Estimated by a model fitted to DFT

We ran ML-predicted r2SCAN+rVV10 on cubic Pt(100) covered by orthorhombic NiSi(001) and found that its ideal work of separation is 4.86 J m⁻².
We ran ML-predicted r2SCAN+rVV10 on hexagonal Ho(10-10) covered by orthorhombic Ru4Si3(001) and found that its ideal work of separation is 3.94 J m⁻².
We ran ML-predicted r2SCAN+rVV10 on F-43m ZnS(100) on Amm2 BaTiO3(010) and found that its ideal work of separation is 0.71 J m⁻².
We ran ML-predicted r2SCAN+rVV10 on P6/mmm SrPd5(0001) on Fd-3m LaMg2(111) and found that its ideal work of separation is 3.96 J m⁻².
We ran ML-predicted r2SCAN+rVV10 on P63/mmc Pt2Si3(0001) on Pnma Pt3Ge2(101) and found that its ideal work of separation is 2.19 J m⁻².
We ran ML-predicted r2SCAN+rVV10 on cubic PbS(111) covered by rhombohedral ZnGeO3(0001) and found that its ideal work of separation is 0.58 J m⁻².
We ran ML-predicted r2SCAN+rVV10 on Fm-3m CoSi2(110) on P4/nmm LaSF(001) (remark: this method failed a lab check: work of separation) and found that its ideal work of separation is 1.09 J m⁻².
We ran ML-predicted r2SCAN+rVV10 on hexagonal Nb2GaC(0001) covered by orthorhombic Cr3C2(101) and found that its ideal work of separation is 5.21 J m⁻².
When La(001) on C(110) (diamond type) is calculated with ML-predicted r2SCAN+rVV10 (remark: this method failed its lab check), the ideal work of separation is 3.76 J m⁻².
We ran ML-predicted r2SCAN+rVV10 on P63/mmc Zr(10-10) on Pmc21 AlInN2(110) [wurtzite (10-10)] (remark: this method failed a lab check: work of separation) and found that its ideal work of separation is 3.8 J m⁻².
We ran ML-predicted r2SCAN+rVV10 on orthorhombic Ba2In2O5(100) covered by cubic YSb(100) (remark: this method failed a lab check: work of separation) and found that its ideal work of separation is 1.44 J m⁻².
When Pm-3m HfRu(100) on I4/mcm Hf2Si(001) is calculated with ML-predicted r2SCAN+rVV10, the ideal work of separation is 5.82 J m⁻².
We ran ML-predicted r2SCAN+rVV10 on rhombohedral TlBiS2(10-14) covered by hexagonal Zr5Si3(10-11) (remark: this method failed a lab check: work of separation) and found that its ideal work of separation is 2.76 J m⁻².
We ran ML-predicted r2SCAN+rVV10 on tetragonal TiAl3(001) covered by cubic Ir(111) and found that its ideal work of separation is 5.35 J m⁻².
When tetragonal Rb2CaH4(001) covered by hexagonal NbB2(10-11) is calculated with ML-predicted r2SCAN+rVV10 (remark: this method failed a lab check: work of separation), the ideal work of separation is 0.73 J m⁻².
We ran ML-predicted r2SCAN+rVV10 on orthorhombic YCuS2(001) covered by cubic Au(111) (remark: this method failed a lab check: work of separation) and found that its ideal work of separation is 0.74 J m⁻².